Calculated results with some random noise added

ferroelectric orthorhombic HfO2, one Ta atom in place of a host Hf atom directly beside an extra H atom between lattice sites by approximate HSE06 (remark: some electrons of Ta_Hf–H_i(-5) may be the host's own) -> E_C − ε(-3/-5) 0.28 eV
HfSiO4 [I41/amd], P on Si's site next to Si on Hf's site by approximate HSE06 (remark: P_Si–Si_Hf(-4) may not be converged; P_Si–Si_Hf(-5) can rearrange into a lower defect; P_Si–Si_Hf(-5) may not be converged; the host may rearrange around P_Si–Si_Hf(-4)) -> depth of the -4/-5 level below the CBM 0.68 eV
wurtzite AlN, B_Al-Zr_Al pair by approximate HSE06 -> transition level below conduction band (+1/0) 1.11 eV
rhombohedral LaAlO3 [R-3c], complex of substitutional magnesium on the aluminum sublattice and strontium at a lanthanum site by approximate HSE06 (remark: the host may rearrange around Mg_Al–Sr_La(+1)) -> +1/0 thermodynamic level below the CBM 5.17 eV